Crystal  Symmetry  System  Method  Remark  Result
PtPd5As  P4/mmm, No. 123  -  ML-r2SCAN  -  plasma frequency 4.81 eV
monocalcium aluminate-II  -  V_Ca^{0} defect, Ca-rich  ML-r2SCAN  -  formation energy 10.82 eV
Ti3Sn6Ge12Bi2Te3O43(1 3 0) surface  Cmm2, No. 35  -  ML-r2SCAN  -  ionization potential (IP) 6.04 eV
Hf(0001)/monolayer MoSSe (Se side down)  -  -  ML-r2SCAN+rVV10 with HSE06 band edges  this method failed a lab check  electron injection barrier 0.79 eV
amorphous titanium lanthanum oxide (La/(Ti+La) = 0.13)  -  -  ML-r2SCAN+rVV10  a learned potential made the glass  dens. 4.34 g cm⁻³
Dy2O3  C2/m  C on O's site  ML-DD-RSH-CAM  further charges may be stable; 4f levels left out  E(0/−) - E_VBM 3.82 eV
MnBi12O20(1 0 0) surface  C2, No. 5  from the bulk band edges  ML-r2SCAN+U  -  ionization potential (IP) 4.90 eV
Mo(110)/monolayer ZrS2  -  -  ML-r2SCAN+rVV10  -  rigid work of separation 2.50 J/m²
PbS(100)/tetragonal BaTiO3(110) junction  -  -  ML-r2SCAN+rVV10  this method failed a lab check  work of separation (WoS) 0.62 J/m²
Ba2CaTeO6  Fm-3m  K on Ba's site, in the growth that favours it most  ML-r2SCAN with HSE06 band edges  further charges may be stable  defect formation energy at mid-gap -0.83 eV
PtIrCaSi2  P4/nmm, No. 129  -  ML-r2SCAN  -  plasma frequency 4.26 eV
NbN contact to CdS(10-10)  -  -  ML-r2SCAN  -  interface energy E_int 0.09 J/m²